These calculated values have been blurred a little, so none is exact.

The approximate HSE06 prediction for the binding energy (positive if they attract) (between neutral defects) of the Sn-Cl pair (Sn_Si–Cl_i) in c-Si is about -0.20 eV.
The approximate HSE06 number for the binding energy (positive if they attract) (between neutral defects) of the Si-Zn pair (Si_As–Zn_Ga) in zinc blende GaAs (F-43m, no. 216) is 0.4 eV.
[approximate HSE06] The binding energy (positive if they attract) (between neutral defects) for the F-Nb pair (F_O–Nb_Hf) in monoclinic HfO2 (P21/c, no. 14) is about 1.5 eV.
The binding energy (positive if they attract) (between neutral defects) obtained with approximate HSE06 for the Y-Cu pair (Y_Hf–Cu_i) in monoclinic HfO2 is 4.7 eV.
Entry for the Cl-vacancy pair (Cl_Te–V_Cd) in cubic CdTe: approximate HSE06 binding energy (positive if they attract) (between neutral defects) = about 1.7 eV.
The table lists the approximate HSE06 binding energy (positive if they attract) (between neutral defects) for the Bi-N pair (Bi_Si–N_Si) in diamond cubic Si (Fd-3m, no. 227) as 1.9 eV.
The table lists the approximate HSE06 binding energy (positive if they attract) (between neutral defects) for the Se-Se pair (Se_P–Se_P) in ZB InP as about -0.60 eV.
Turning to the Mg-vacancy pair (Mg_Si–V_N) in β-Si3N4 (P63/m, no. 176), the approximate HSE06 binding energy (positive if they attract) (between neutral defects) amounts to 5.09 eV.
Here the binding energy (positive if they attract) (between neutral defects) for Hf on In's site next to Li on Zn's site in InGaZnO4 (P2/m, an ordered alloy) is given by approximate HSE06 as about 2.87 eV.
Density functional theory with approximate HSE06 puts the binding energy (positive if they attract) (between neutral defects) for the B-F pair (B_Si–F_i) in diamond cubic Si (Fd-3m, no. 227) at 1.92 eV.
Next is the N-Si pair (N_O–Si_Hf) in monoclinic HfO2, where approximate HSE06 puts the binding energy (positive if they attract) (between neutral defects) at about 0.82 eV.
Approximate HSE06 | the C-O pair (C_i–O_i) in Si-I | binding energy (positive if they attract) (between neutral defects) | 2.2 eV
Within the approximate HSE06 approximation, the binding energy (positive if they attract) (between neutral defects) for the H-H pair (H_i–H_i) in ZrHfO4 (Pc, no. 7, ordered alloy phase) takes the value 2.60 eV.
Density functional theory with approximate HSE06 puts the binding energy (positive if they attract) (between neutral defects) for the Sr-vacancy pair (Sr_La–V_La) in hexagonal La2O3 (remark: the host may rearrange around Sr_La–v_La(0); the host may rearrange around v_La(0)) at 1.5 eV.
The approximate HSE06 value of the binding energy (positive if they attract) (between neutral defects) for O on As's site next to Zn on Ga's site in zinc-blende GaAs (F-43m) is 2.0 eV.
The table lists the approximate HSE06 binding energy (positive if they attract) (between neutral defects) for Ba on Hf's site next to Sr on Hf's site in monoclinic HfO2 (P21/c) (remark: the host may rearrange around Ba_Hf–Sr_Hf(0); the host may rearrange around Ba_Hf(0); the host may rearrange around Sr_Hf(0)) as about 1.6 eV.
Density functional theory with approximate HSE06 puts the binding energy (positive if they attract) (between neutral defects) for the vacancy-F pair (V_Si–F_i) in zinc blende SiGe (ordered alloy phase) (remark: v_Si–F_i(0) can rearrange into a lower defect; F_i can rearrange into a lower defect) at about 1.6 eV.
